Output of a DFT surrogate for real and hypothetical materials (not first-principles results):

MoN(10-10)/BiOCl(001) was studied in ML-r²SCAN+rVV10 with HSE06 band edges (remark: this method failed a lab check), where its Schottky barrier Φn equals -0.40 eV.